All results below come from a machine-learned surrogate that estimates what the named method would give; none is a calculation or measurement. Some random noise has been added.

With the surrogate r2SCAN+rVV10 functional, the separation energy per unit area (after relaxation, impurity kept on the side that minimizes the energy) for a film of AgMg(110) on GaN(10-10) with S impurities at 2.0e14 cm⁻² at the interface (remark: this method failed its lab check) works out to 1.1 J m-2.
Evaluating the relaxed separation work (lower of the values for leaving the impurity on the film or on the substrate) for Sn(100)/β-gallia-type Al2O3(100) with 9.2 atoms of H per square nanometre between film and substrate (remark: this method failed a lab check: a work of adhesion's change between two substrates) with surrogate r2SCAN+rVV10 gives about 0.3 J m-2.
When the NiAl(110)/NiSi2(110) interface after the addition of a sheet density of 7.8e14 C atoms per cm² (remark: not checked against measurements) is treated with surrogate r2SCAN, the interfacial work of separation (both surfaces relaxed, impurity retained by the one that binds it more strongly) is 1.9 J m-2.
For a film of Ca(111) on N-terminated Ta2N(11-21) with 12.7 atoms of H per square nanometre at the interface (remark: not checked against measurements), the relaxed work of separation (impurity left on the energetically preferred surface) expected from surrogate r2SCAN is 0.9 J m-2.
This section concerns a layer of Ru(0001) on a substrate of Pd2Si(11-21) with 5.6 atoms of Mg per square nanometre sandwiched between them (remark: this method has passed no lab check, and failed one on pairs that react), whose relaxed adhesion energy (work per area to split the interface, minimized over which surface keeps the impurity) in surrogate r2SCAN+rVV10 is 3.6 J m-2.
